# Neural-network predictions (not simulated directly)

When the (001) surface of Sr2Mg2P2O in I4/mmm is calculated with ML-r2SCAN+rVV10, the ionization potential is 2.71 eV.
When the LuTlF6(01-12) surface in R-3, no. 148 is calculated with ML-r2SCAN meta-GGA, the ionization potential is 9.51 eV.
When the NiInO3(100) surface in P2_1/c, no. 14 is calculated with ML-r2SCAN+U, the ionization potential is 6.06 eV.
We ran ML-r2SCAN meta-GGA on the FeMo(PO4)3(0001) surface in R-3, no. 148 and found that its ionization potential is 8.12 eV.